Surrogate-model predictions

## iridium(111) on tantalum(V) nitride (011)
estimated r²SCAN+rVV10 results
remark: this method failed its lab check
work of separation (WoS): 1.9 J m⁻²

## P63/mmc Sr(0001) on Fd-3m LiZn(100)
estimated r²SCAN+rVV10 results
work of interfacial separation: 1 J m⁻²

## hexagonal aluminum diboride (0001)/rhombohedral boron subarsenide (01$\bar{1}$2)
estimated r²SCAN+rVV10 results
remark: this method failed a lab check: work of separation
work of interfacial separation: 2.9 J m⁻²

## fluorite-type PtIn$_{2}$(111)/body-centered cubic niobium(110)
estimated r²SCAN+rVV10 results
work of interfacial separation: 2.6 J m⁻²

## Fe2P-type palladium silicide (11$\bar{2}$1)/cubic Ir$_{3}$Ge$_{7}$(110)
estimated r²SCAN+rVV10 results
work of interfacial separation: 2.5 J m⁻²

## cubic praseodymium hexaboride (111)/trigonal SrMg$_{2}$As$_{2}$(0001)
estimated r²SCAN+rVV10 results
remark: this method failed a lab check: work of separation
work of interfacial separation: 0.8 J m⁻²

## α-Ti$_{3}$SiC$_{2}$(10$\bar{1}$2)/monoclinic Co$_{2}$Al$_{9}$(001)
estimated r²SCAN+rVV10 results
work of interfacial separation: 3.2 J m⁻²

## cubic barium stannate (100)/cubic lithium chloride (100)
estimated r²SCAN+rVV10 results
work of interfacial separation: 0.7 J m⁻²

## tetragonal chromium dioxide (100)/trigonal tellurium(10$\bar{1}$0)
estimated r²SCAN+rVV10 results
remark: this method failed a lab check: work of separation
work of interfacial separation: 0.6 J m⁻²

## Pnma Cr3C2(001) on Cmcm TiSi2(010)
estimated r²SCAN+rVV10 results
work of interfacial separation: 4.5 J m⁻²

## chalcopyrite magnesium germanium phosphide (110)/cubic potassium oxide (110)
estimated r²SCAN+rVV10 results
work of interfacial separation: 0.9 J m⁻²

## P-1 HfZrO4(001) [baddeleyite (001)] on Pnma LaBO3(101)
estimated r²SCAN+rVV10 results
work of interfacial separation: 1.5 J m⁻²

## tetragonal pentamolybdenum trisilicide (100)/rock-salt ThGe(100)
estimated r²SCAN+rVV10 results
work of interfacial separation: 3.1 J m⁻²

## P-6m2 NbN(10-10) on Pa-3 PdAs2(110)
estimated r²SCAN+rVV10 results
work of interfacial separation: 1.1 J m⁻²

## cubic ytterbium(100)/orthorhombic chromium monoboride (010)
estimated r²SCAN+rVV10 results
work of interfacial separation: 2.7 J m⁻²

## cubic germanium(110)/rhombohedral copper aluminum oxide (01$\bar{1}$2)
estimated r²SCAN+rVV10 results
work of interfacial separation: 0.7 J m⁻²

## α-Co$_{2}$Si(100)/cubic copper niobium sulfide (110)
estimated r²SCAN+rVV10 results
remark: this method failed a lab check: work of separation
work of interfacial separation: 1.7 J m⁻²

## cubic TaIr$_{3}$(100)/rhombohedral yttrium oxyfluoride (0001)
estimated r²SCAN+rVV10 results
remark: this method failed a lab check: work of separation
work of interfacial separation: 0.7 J m⁻²

## trigonal dititanium oxide (01$\bar{1}$1)/hexagonal chromium aluminum carbide (10$\bar{1}$0)
estimated r²SCAN+rVV10 results
work of interfacial separation: 2.3 J m⁻²

## cubic YZn(100)/rhombohedral sodium lutetium sulfide (0001)
estimated r²SCAN+rVV10 results
remark: this method failed a lab check: work of separation
work of interfacial separation: 0.6 J m⁻²

## cubic FeNi$_{3}$(110)/orthorhombic Sr$_{3}$GeO(100)
estimated r²SCAN+rVV10 results
remark: this method failed a lab check: work of separation
work of interfacial separation: 1.6 J m⁻²

## rhombohedral bismuth(01$\bar{1}$2)/tetragonal zirconium dihydride (112)
estimated r²SCAN+rVV10 results
work of interfacial separation: 1.5 J m⁻²

## fcc copper(110)/monoclinic hafnium triselenide (10$\bar{1}$)
estimated r²SCAN+rVV10 results
remark: this method failed a lab check: work of separation
work of interfacial separation: 1.6 J m⁻²

## cubic HfRu(100)/rhombohedral nickel subsulfide (10$\bar{1}$1)
estimated r²SCAN+rVV10 results
work of interfacial separation: 3.5 J m⁻²